Estimated by a model fitted to DFT

With surrogate r2SCAN+rVV10, we obtain for cobalt(II,III) oxide (110)/lanthanum chromite (001) a work of separation of 2.4 J m-2.
With surrogate r2SCAN+rVV10, we obtain for YbHg (110)/CuAl (11$\bar{2}$) a work of separation of 2.5 J m-2.
Calculations on Fm-3m Pt(100) on R-3m PtCoO2(01-12) with surrogate r2SCAN+rVV10 yield a work of separation of 2.6 J m-2.
Calculations on Pm-3n Mo3Si(110) on Pnma ZrGe(001) with surrogate r2SCAN+rVV10 yield a work of separation of 3.8 J m-2.
Calculations on NdHg (100)/platinum diarsenide (100) with surrogate r2SCAN+rVV10 (remark: this method failed a lab check: work of separation) yield a work of separation of 2.9 J m-2.
Calculations on Nb$_5$Ge$_3$ (110)/Mn$_2$Au (001) with surrogate r2SCAN+rVV10 yield a work of separation of 3.5 J m-2.
With surrogate r2SCAN+rVV10, we obtain for TmAu (100)/Ti$_5$Se$_4$ (110) a work of separation of 1.9 J m-2.
Calculations on PrMg$_2$ (100)/manganese(II) oxide (100) with surrogate r2SCAN+rVV10 (remark: this method failed a lab check: work of separation) yield a work of separation of 1.7 J m-2.
With surrogate r2SCAN+rVV10, we obtain for K(110) on YSi(010) (CrB structure) (remark: this method has passed no lab check, and failed one on pairs that react) a work of separation of 0.6 J m-2.
Calculations on diplatinum silicide (100)/CuMnAs (001) with surrogate r2SCAN+rVV10 yield a work of separation of 3.3 J m-2.
With surrogate r2SCAN+rVV10, we obtain for Ba$_2$HfS$_4$ (110)/Bi$_4$O$_7$ (010) a work of separation of 0.3 J m-2.
With surrogate r2SCAN+rVV10, we obtain for P63/mmc SrAgP(10-10) on P42/mnm MnO2(100) a work of separation of 1.3 J m-2.